Output of a DFT surrogate (not first-principles results)

With ML-r2SCAN+rVV10, we obtain for ReTeP in Pmn2₁ a DOS at the Fermi level of 0.139 per eV per atom. With ML-r²SCAN, we obtain for TaNiRhIr in Cm a DOS at the Fermi level of 0.514 per eV per atom. Calculations on MgZn₈Tc₇Sn₂₈Pt₄ in P6̄m2 with ML-r²SCAN yield a DOS at the Fermi level of 0.366 per eV per atom. With ML-r²SCAN, we obtain for Hg4BeI in I4/mmm a DOS at the Fermi level of 0.227 per eV per atom.